According to an ML model of the study of a defect (r²SCAN, against HSE06's band edges, with one trapped carrier's self-interaction removed), thallium replacing silicon in hexagonal Si$_{3}$N$_{4}$ in P6$_{3}$/m (remark: further charges may be stable) has an E$_{form}$ (mid-gap Fermi level, growth conditions favoring the defect) of 4.9 eV. At the ML-r²SCAN with HSE06 band edges level, aluminum on the tin site in orthorhombic Al$_{2}$SnO$_{4}$F$_{2}$ in Pnma (at the allowed chemical potentials that minimize its formation energy) (remark: further charges may be stable) shows an energy of defect formation with the Fermi level at the gap centre of 0.6 eV. According to ML-r²SCAN with HSE06 band edges, osmium replacing copper in monoclinic Cu$_{2}$Al$_{2}$SeS$_{3}$ in C2 (at the allowed chemical potentials that minimize its formation energy) (remark: further charges may be stable) has an energy of defect formation with the Fermi level at the gap centre of 3.2 eV. At the ML model of the study of a defect (r²SCAN+rVV10, against HSE06's band edges) level, a hydrogen interstitial defect in orthorhombic NaCaGa$_{3}$P$_{4}$ in P222$_{1}$ (remark: further charges may be stable) shows an E$_{form}$ (mid-gap Fermi level, growth conditions favoring the defect) of 1.4 eV. At the ML-r²SCAN+rVV10 with HSE06 band edges level, lead replacing bismuth in trigonal Bi$_{4}$In$_{2}$S$_{9}$ in P-3c1 (at the allowed chemical potentials that minimize its formation energy) (remark: further charges may be stable) shows an energy of defect formation with the Fermi level at the gap centre of 0.0 eV. At the ML-r²SCAN with HSE06 band edges level, chlorine replacing oxygen in monoclinic Ge$_{2}$SiO$_{6}$ in C2/c (at the allowed chemical potentials that minimize its formation energy) (remark: further charges may be stable) shows an energy of defect formation with the Fermi level at the gap centre of 1.1 eV. According to ML-r²SCAN with HSE06 band edges, nitrogen on the carbon site in triclinic C$_{16}$H$_{11}$N$_{2}$OP in P-1 (at the allowed chemical potentials that minimize its formation energy) (remark: further charges may be stable) has an energy of defect formation with the Fermi level at the gap centre of 1.5 eV. At the ML-r²SCAN with HSE06 band edges level, the oxygen self-interstitial in cubic Sc$_{2}$Ge$_{2}$O$_{7}$ in Fd-3m (at the allowed chemical potentials that minimize its formation energy) (remark: further charges may be stable) shows an energy of defect formation with the Fermi level at the gap centre of 3.5 eV. At the ML-r²SCAN+rVV10 with HSE06 band edges level, a hydrogen interstitial defect in BaSnF4 in #129 (in the growth that favours it most) (remark: further charges may be stable) shows an energy of defect formation with the Fermi level at the gap centre of 1.4 eV. According to ML-r²SCAN with HSE06 band edges, strontium on the hafnium site in rhombohedral Sr$_{7}$Hf(BO$_{3}$)$_{6}$ in R-3 (at the allowed chemical potentials that minimize its formation energy) (remark: further charges may be stable) has an energy of defect formation with the Fermi level at the gap centre of -0.2 eV. At the ML-r²SCAN with HSE06 band edges level, O on Mg's site in MgHg3O4 in P42212 (in the growth that favours it most) (remark: further charges may be stable) shows an energy of defect formation with the Fermi level at the gap centre of 3.4 eV. According to ML-r²SCAN+rVV10 with HSE06 band edges, the beryllium self-interstitial in orthorhombic ScBe$_{3}$CdIrS$_{7}$ in Pmn2$_{1}$ (at the allowed chemical potentials that minimize its formation energy) (remark: further charges may be stable) has an energy of defect formation with the Fermi level at the gap centre of 2.8 eV. At the ML-r²SCAN with HSE06 band edges level, a missing iridium atom in hexagonal Sr$_{3}$Ir(CN)$_{3}$ in P6$_{3}$/m (at the allowed chemical potentials that minimize its formation energy) (remark: further charges may be stable) shows an energy of defect formation with the Fermi level at the gap centre of 3.2 eV. According to an ML model of the study of a defect (r²SCAN, against HSE06's band edges), a hydrogen interstitial defect in monoclinic InAlO$_{3}$ in C2/m (remark: further charges may be stable) has an E$_{form}$ (mid-gap Fermi level, growth conditions favoring the defect) of 0.1 eV. At the ML-r²SCAN with HSE06 band edges level, Mg on Al's site in LiAl(PO4)F in P-1 (in the growth that favours it most) (remark: further charges may be stable) shows an energy of defect formation with the Fermi level at the gap centre of -0.5 eV. At the ML-r²SCAN+rVV10 with HSE06 band edges level, nickel replacing indium in tetragonal Ba$_{3}$InSe$_{4}$Br in I4/mcm (at the allowed chemical potentials that minimize its formation energy) (remark: further charges may be stable) shows an energy of defect formation with the Fermi level at the gap centre of 0.4 eV. At the ML-r²SCAN with HSE06 band edges level, N on O's site in Tm2Ti2O7 in Fd-3m (in the growth that favours it most) (remark: further charges may be stable) shows an energy of defect formation with the Fermi level at the gap centre of 2.0 eV. At the ML-r²SCAN with HSE06 band edges level, potassium replacing barium in double perovskite Ba$_{2}$TmNbO$_{6}$ (at the allowed chemical potentials that minimize its formation energy) (remark: further charges may be stable) shows an energy of defect formation with the Fermi level at the gap centre of -0.4 eV. At the ML-r²SCAN with HSE06 band edges level, a hydrogen interstitial defect in monoclinic CaLaGa$_{3}$S$_{7}$ in P2$_{1}$ (at the allowed chemical potentials that minimize its formation energy) (remark: further charges may be stable) shows an energy of defect formation with the Fermi level at the gap centre of 1.3 eV. According to ML-r²SCAN+rVV10 with HSE06 band edges, fluorine replacing selenium in monoclinic BaAgScSe$_{3}$ in P2$_{1}$/m (at the allowed chemical potentials that minimize its formation energy) (remark: further charges may be stable) has an energy of defect formation with the Fermi level at the gap centre of 1.6 eV. At the ML-r²SCAN+rVV10 with HSE06 band edges level, lithium replacing magnesium in monoclinic Mg$_{2}$Zn$_{3}$SeS$_{4}$ in Cm (at the allowed chemical potentials that minimize its formation energy) (remark: further charges may be stable) shows an energy of defect formation with the Fermi level at the gap centre of 0.0 eV. At the ML-r²SCAN+rVV10 with HSE06 band edges level, titanium replacing magnesium in trigonal BaMg$_{2}$Sb$_{2}$ in P-3m1 (at the allowed chemical potentials that minimize its formation energy) (remark: further charges may be stable) shows an energy of defect formation with the Fermi level at the gap centre of 0.9 eV. According to ML-r²SCAN with HSE06 band edges, magnesium replacing gallium in tetragonal InGaP$_{2}$ in P-4m2 (at the allowed chemical potentials that minimize its formation energy) (remark: further charges may be stable) has an energy of defect formation with the Fermi level at the gap centre of 0.2 eV. At the ML-r²SCAN with HSE06 band edges level, the oxygen self-interstitial in rhombohedral Ca$_{7}$Zr(BO$_{3}$)$_{6}$ in R-3 (at the allowed chemical potentials that minimize its formation energy) (remark: further charges may be stable) shows an energy of defect formation with the Fermi level at the gap centre of 1.2 eV.